Machine-learning estimates, not calculations

orthorhombic Ba$_{2}$ZnAs$_{2}$(110) on tetragonal LaCuOSe(100) by surrogate r2SCAN+rVV10 -> interfacial work of separation 0.75 J/m²
rhombohedral Y$_{2}$C(0001) on cubic Sc$_{3}$InN(100) by surrogate r2SCAN+rVV10 -> interfacial work of separation 2.04 J/m²
tetragonal Cr$_{5}$B$_{3}$(001) on CsCl-type TbZn(100) by surrogate r2SCAN+rVV10 -> interfacial work of separation 4.28 J/m²
Cd(0001) in contact with B-terminated aluminium diboride-type YB$_{2}$(0001) by surrogate r2SCAN+rVV10 (remark: this method has passed no lab check, and failed one on pairs that react) -> interfacial work of separation 2.15 J/m²